As₁₄Se₃₈S₄₈ glass (at.%)
functional: ML-HSE06 hybrid DFT
remark: a learned potential made the glass
estimated Eg (without band tails): 2.54 eV

Ta₀.₄₉Si₀.₄Mg₀.₁₁O₁.₀₇N₀.₇₁ glass
functional: ML-HSE06 hybrid DFT
remark: a learned potential made the glass
estimated E_gap (incl. tail states): 3.26 eV

amorphous As83Y11Sc6 oxynitride with 38% N
functional: ML-HSE06 hybrid DFT
remark: a learned potential made the glass
estimated E_gap (incl. tail states): 3.32 eV

Ge₂₃Te₈Se₁₃S₅₆ glass (at.%)
functional: ML-r2SCAN+D3
remark: a learned potential made the glass
estimated Eg (without band tails): 2.01 eV

amorphous Si85La8Mg7 oxide
functional: ML-r2SCAN meta-GGA
remark: a learned potential made the glass
estimated E_gap (incl. tail states): 4.48 eV

(La₂O₃)₀.₅₀₄(Al₂O₃)₀.₂₀₅(SiO₂)₀.₂₉₁ glass
functional: ML-HSE06 hybrid DFT
remark: a learned potential made the glass
estimated E_gap (incl. tail states): 5.30 eV

(SiO₂)₀.₅₄(Al₂O₃)₀.₁₈₂(La₂O₃)₀.₁₈₂(Y₂O₃)₀.₀₉₅ glass
functional: ML-r2SCAN meta-GGA
remark: a learned potential made the glass
estimated E_gap (incl. tail states): 4.47 eV

amorphous Se63La22Al15 oxide
functional: ML-HSE06 hybrid DFT
remark: a learned potential made the glass
estimated E_gap (incl. tail states): 4.69 eV